Learned estimates of DFT results for possibly hypothetical materials.

| crystal | space group | functional | lead of parallel spins over the best other order [meV per magnetic atom] |
|---|---|---|---|
| LaFeSbO7 | P2_12_12_1 | ML-r²SCAN+U+rVV10 | -5 |
| Ti2ZnRu9Se6O12 | Cm | ML-r²SCAN+U | -2 |